Estimates for ideal, clean interfaces

At the estimated r2SCAN+rVV10 level, In (101) on a SrS$_{2}$ (001) substrate (remark: this method failed a lab check: work of separation) shows a work of separation of 1.1 J/m². According to estimated r2SCAN+rVV10, TiTc (100) on a CaCrO$_{4}$ (110) substrate (remark: this method failed a lab check: work of separation) has a work of separation of 2.3 J/m². According to estimated r2SCAN+rVV10, Cmcm CaAg(010) on Pnma Ir2Si(100) has a work of separation of 2.9 J/m². At the estimated r2SCAN+rVV10 level, TiSi$_{2}$ (010) [Cmcm] on a Sc$_{2}$C (01$\bar{1}$1) substrate shows a work of separation of 2.7 J/m². At the estimated r2SCAN+rVV10 level, LiZnN (100) on a Ba$_{2}$ZnAs$_{2}$ (010) substrate shows a work of separation of 1.3 J/m². According to estimated r2SCAN+rVV10, Pnma NiSi(111) on P63/mmc Zr(10-10) has a work of separation of 4.2 J/m². At the estimated r2SCAN+rVV10 level, P6222 NbGe2(0001) on I4/mmm SrGa4(103) shows a work of separation of 2 J/m². At the estimated r2SCAN+rVV10 level, ZrSi$_{2}$ (001) on a LaSF (001) substrate (remark: this method failed a lab check: work of separation) shows a work of separation of 0.9 J/m².